A fitted model's guesses:

At the ML-r2SCAN with HSE06 band edges level, Al on Sb's site in Ba2LaSbO6 (R-3) (remark: further charges may be stable) shows a charge-state transition level (+/0) referenced to the VBM of 1.24 eV.

According to ML-DFT (PBEsol), Zr₃P₂O₂ (Cmmm) has a G-modulus of 70 GPa.

At the ML model of a dielectric-dependent hybrid with spin–orbit coupling level, the junction between β-(Al₀.₇₅Ga₀.₂₅)₂O₃ and β-Al₀.₂₅In₀.₅Ga₁.₂₅O₃ grown on β-In₀.₂₅Ga₁.₇₅O₃(2̄01) (remark: this method failed a lab check) shows a valence band offset ΔE_v (positive if lower in β-Al₀.₂₅In₀.₅Ga₁.₂₅O₃) of -0.59 eV.

At the ML-r2SCAN meta-GGA level, Sb/Au site exchange in calcium gold antimonide Ca₂AuSb₃ (P6/mmm) (charge: 0) shows a formation energy of a close antisite pair of 1.00 eV.

According to ML-r2SCAN+rVV10, Ca₃LaIn₄ intermetallic (Pnma) has a bulk modulus of 41.3 GPa.

At the ML-HSE06 with spin–orbit coupling level, the junction between GaAsSb (Sb fraction 0.625) and AlGaAs (Al fraction 0.6875) grown on GaAs₀.₃₇₅Sb₀.₆₂₅(001) (remark: this method failed a lab check) shows a valence band offset ΔE_v (positive if lower in Al₀.₆₈₇₅Ga₀.₃₁₂₅As) of 0.65 eV.

At the ML-r2SCAN meta-GGA level, KCs(SH)₂ (I4/m) shows a hole mass of 2.49 m_e.

According to ML-HSE06 hybrid DFT, C6H6BaN4O4 (P-1) has a predicted energy gap of 4.96 eV.

According to ML-r2SCAN+U, the (100) surface of Ca2CoWO6 (C2/m) has a surface energy per unit area of 1.19 J/m^2.

According to ML-r2SCAN+rVV10 with HSE06 band edges, CsS(101) [Immm]/CaAgP(101̄0) [P6̄2m] has a valence band offset ΔE_v (positive if lower in CaAgP) of -2.46 eV.

According to ML-r2SCAN with HSE06 band edges, MgAu on Ge(111) (remark: this method failed a lab check) has an E_c − E_F at the interface of 0.64 eV.

According to ML-r2SCAN+rVV10, non-crystalline In–Ga–Hf–O (18.5 at.% In, 12.3 at.% Ga, 7.7 at.% Hf and 61.5 at.% O) (remark: a learned potential made the glass) has a formation energy E_f of -2.28 eV per atom.

According to ML-r2SCAN+rVV10, non-crystalline GeTeS (atomic ratio Ge:Te:S = 11:32:57) (remark: a learned potential made the glass) has a formation energy E_f of -0.02 eV per atom.

According to ML-r2SCAN with HSE06 band edges, Mg on Pr's site in KNaPrNbO5 (P4/nmm) (remark: further charges may be stable; 4f levels left out) has a charge-state transition level (0/-) referenced to the VBM of 1.45 eV.

According to ML-r2SCAN meta-GGA, the strontium calcium tin oxide Sr₂CaSn₂O₈ (P1) has a static k value of 14.6.

According to ML-r2SCAN meta-GGA, PbZnScP₂O₉ (P1̄) has an electron band mass of 6.5 m_e.

According to an ML model of a dielectric-dependent hybrid with spin–orbit coupling, SrZrO3/Ba0.5Pb0.5Zr0.5Ge0.5O3 on YLuO3(001) (remark: this method failed a lab check) has a conduction band offset ΔE_c (positive if lower in SrZrO₃) of -0.68 eV.

According to ML-r2SCAN, quasi-harmonic to first order, La₃MnGa₅SiPd₈ (Fm3̄m) has a direction-averaged linear expansion coefficient α_L(300 K) computed with the r2SCAN functional of 14.7 ppm/K.

According to ML-r2SCAN+U, the iron nickel molybdenum oxide Fe₂Ni₁₁Mo₂O₂₆ (Cm) has a bulk modulus of 129 GPa.

According to ML-r2SCAN+rVV10 with HSE06 band edges, 1L SnSe₂ supported on Cu(100) (remark: this method failed a lab check) has an E_c − E_F at the interface of 0.14 eV.

According to ML-r2SCAN meta-GGA, the (100) facet of La₂FePd₂ intermetallic (P1) has an adsorption energy E_ads of F at the r2SCAN level of -2.93 eV.

At the ML-r2SCAN+rVV10 with HSE06 band edges level, RbLuO₂(101̄4) [R3̄m]/MoTe₂(0001) [P6₃/mmc] shows a valence band offset ΔE_v (positive if lower in MoTe₂) of -0.26 eV.

According to ML-r2SCAN+rVV10, BaSrGeTe₄ (P2₁/m) has an electron band mass of 0.49 m_e.

According to ML-HSE06 hybrid DFT, the (001) facet of BeGeSb₂ (I4̄2d) (from the bulk band edges) has a valence band maximum below the vacuum level of 4.76 eV.

According to ML-r2SCAN+rVV10 with HSE06 band edges, monolayer WSi2N4 on CuZn(110) (remark: this method failed a lab check) has an E_c − E_F at the interface of 1.49 eV.

According to ML-HSE06 with spin–orbit coupling, the junction between InGaAs (In fraction 0.8125) and AlN₀.₆₈₇₅P₀.₃₁₂₅ grown on In₀.₆₂₅Al₀.₃₇₅As(001) (remark: this method failed a lab check) has a conduction band offset ΔE_c (positive if lower in In₀.₈₁₂₅Ga₀.₁₈₇₅As) of 0.72 eV.

At the ML-r2SCAN meta-GGA level, the (100) facet of Ge₂Te₃ (P1) shows a valence band maximum below the vacuum level of 5.30 eV.

According to ML-r2SCAN meta-GGA, non-crystalline Si–B–Zr–O (29.25 at.% Si, 4.08 at.% B, 0.68 at.% Zr and 65.99 at.% O) (remark: a learned potential made the glass) has a static relative permittivity ε_r of 3.80.

According to ML-r2SCAN meta-GGA, B/Be site exchange in NaBe₄(BO₃)₃ (P2/c) (charge: 0) has a formation energy of a close antisite pair of 1.10 eV.

According to ML-r2SCAN meta-GGA, RaBaPt intermetallic (C2/m) has a ħω_p of 2.29 eV.

At the ML-RPBE level, the (010) facet of uranium rhodium arsenide U₄RhAs₃ (Cmmm) shows an E_ads of NH (RPBE) of -0.71 eV.

At the ML-r2SCAN meta-GGA level, Sr₂Ir₆Al₃ intermetallic (P6̄2m) shows a predicted energy gap of 0.00 eV.